Calculated results with some random noise added

wurtzite GaN, B–C complex (B<sub>Ga</sub>–C<sub>N</sub>) by approximate HSE06 hybrid DFT (remark: B_Ga–C_N(+4) has rearranged away from the named sites; the host may rearrange around C_N(+3)) -> complex binding energy (positive = bound) for (B<sub>Ga</sub>–C<sub>N</sub>)<sup>4+</sup> from B<sub>Ga</sub><sup>+</sup> + C<sub>N</sub><sup>3+</sup> 2.52 eV
4H-SiC (P6<sub>3</sub>mc), C–N complex (C<sub>Si</sub>–N<sub>C</sub>) by approximate HSE06 hybrid DFT -> complex binding energy (positive = bound) for neutral pair from neutral constituents 1.09 eV
wurtzite AlN (P63mc), C on N's site next to interstitial H by approximate HSE06 hybrid DFT -> complex binding energy (positive = bound) for neutral pair from neutral constituents 4.33 eV
HfZrO4 (Pc), Sr on Hf's site next to W on Hf's site, an ordered alloy by approximate HSE06 hybrid DFT -> complex binding energy (positive = bound) for Fermi energy at mid-gap 0.95 eV
HfSiO<sub>4</sub> (I4<sub>1</sub>/amd), B–La complex (B<sub>Si</sub>–La<sub>Hf</sub>) by approximate HSE06 hybrid DFT -> complex binding energy (positive = bound) for (B<sub>Si</sub>–La<sub>Hf</sub>)<sup>0</sup> from B<sub>Si</sub><sup>+</sup> + La<sub>Hf</sub><sup>-</sup> 1.78 eV
sinoite (Si<sub>2</sub>N<sub>2</sub>O), N–vacancy complex (N<sub>O</sub>–V<sub>O</sub>) by approximate HSE06 hybrid DFT -> complex binding energy (positive = bound) for (N<sub>O</sub>–V<sub>O</sub>)<sup>0</sup> from N<sub>O</sub><sup>0</sup> + V<sub>O</sub><sup>0</sup> -0.01 eV
HfO2 (Pca21), interstitial O next to interstitial O by approximate HSE06 hybrid DFT -> complex binding energy (positive = bound) for (O<sub>i</sub>–O<sub>i</sub>)<sup>0</sup> from O<sub>i</sub><sup>0</sup> + O<sub>i</sub><sup>0</sup> 0.15 eV
rutile SnO2 (P42/mnm), N on O's site next to Nb on Sn's site by approximate HSE06 hybrid DFT (remark: N_O–Nb_Sn(+6) may not be converged; the host may rearrange around N_O–Nb_Sn(+6); N_O(+5) can rearrange into a lower defect; N_O(+5) may not be converged; the host may rearrange around N_O(+5)) -> complex binding energy (positive = bound) for (N<sub>O</sub>–Nb<sub>Sn</sub>)<sup>6+</sup> from N<sub>O</sub><sup>5+</sup> + Nb<sub>Sn</sub><sup>+</sup> -0.52 eV
alpha-Al2O3 (R-3c), Si on Al's site next to a vacancy of O by approximate HSE06 hybrid DFT (remark: Si_Al–v_O(-3) can rearrange into a lower defect; Si_Al–v_O can rearrange into a lower defect; some electrons of Si_Al(-3) may be the host's own) -> complex binding energy (positive = bound) for (Si<sub>Al</sub>–V<sub>O</sub>)<sup>3-</sup> from Si<sub>Al</sub><sup>3-</sup> + V<sub>O</sub><sup>0</sup> 3.47 eV
α-quartz SiO<sub>2</sub> (P3<sub>2</sub>21), B–N complex (B<sub>Si</sub>–N<sub>O</sub>) by approximate HSE06 hybrid DFT -> complex binding energy (positive = bound) for (B<sub>Si</sub>–N<sub>O</sub>)<sup>0</sup> from B<sub>Si</sub><sup>0</sup> + N<sub>O</sub><sup>0</sup> 1.36 eV
Si-I, Sb–H complex (Sb<sub>Si</sub>–H<sub>i</sub>) by approximate HSE06 hybrid DFT -> complex binding energy (positive = bound) for neutral pair from neutral constituents 1.97 eV
beta-Ga2O3 (C2/m), Mg on Ga's site next to a vacancy of Ga by approximate HSE06 hybrid DFT (remark: Mg_Ga–v_Ga(+2) can rearrange into a lower defect; the host may rearrange around Mg_Ga–v_Ga(+2); Mg_Ga–v_Ga can rearrange into a lower defect; v_Ga(+1) can rearrange into a lower defect; the host may rearrange around v_Ga(+1); v_Ga can rearrange into a lower defect) -> complex binding energy (positive = bound) for (Mg<sub>Ga</sub>–V<sub>Ga</sub>)<sup>2+</sup> from Mg<sub>Ga</sub><sup>+</sup> + V<sub>Ga</sub><sup>+</sup> 0.77 eV